Estimated by a model fitted to DFT

Na2PtO2 (011) (Immm)/Y2O3 (110) (Ia-3) interface | estimated r2SCAN+rVV10 | work of separation: 1.62 J/m²
HoMg (110) (Pm-3m)/Sr2B2O5 (001) (P21/c) interface | estimated r2SCAN+rVV10 (remark: this method failed a lab check: work of separation) | work of separation: 1.36 J/m²
TaN (10-10) (P-6m2)/Cu2SiS3 (010) (Cc) interface | estimated r2SCAN+rVV10 (remark: this method failed a lab check: work of separation) | work of separation: 0.58 J/m²
NbTe4 (111) (P4/mcc)/K2Pt (111) (Fm-3m) interface | estimated r2SCAN+rVV10 (remark: this method failed a lab check: work of separation) | work of separation: 0.93 J/m²